BBe₂NaO₄ in I4̄2m, neutral vacant oxygen site (Va_O), oxygen-rich environment
functional: ML-r²SCAN
defect formation enthalpy ΔHf: 7.03 eV

NdRhGe2 in Cmcm, (131) surface
functional: ML-r²SCAN
meta-GGA (r2SCAN) adsorption energy for *H: -0.26 eV

Ge₃₀Se₅Te₆₅ glass
functional: ML-r2SCAN with HSE06's shift
remark: a learned potential made the glass; this method failed a lab check
estimated Tauc band gap: 0.56 eV

Hf₆MoN₁₀ in R3
functional: ML-r²SCAN
formation energy per atom: -1.55 eV per atom

C₁₈H₁₆N₂S₄ in P2₁/c
functional: ML-r2SCAN+rVV10
hole eff. mass: 6.5 m0

SrV₂O₆(001)/ScNiSb(110) stack
functional: ML-r2SCAN+rVV10 with HSE06 band edges
barrier height for holes going from SrV₂O₆ to ScNiSb: -3.78 eV

V3Rh on Si(111), with segregated Ti
functional: ML-r²SCAN
interfacial energy: -0.06 J m⁻²

Ba₄Ge₄O₂₂Ti₅ in C2/m
functional: ML-r2SCANh
optical dielectric constant: 4.10